{"formula": "KHf2SbSe6", "sg": "P-31m", "case": "selenium-site bromine", "xc": "ML-hybrid DFT (HSE06)", "remark": "further charges may be stable", "transition level above valence band (+1/0) [eV]": 1.63}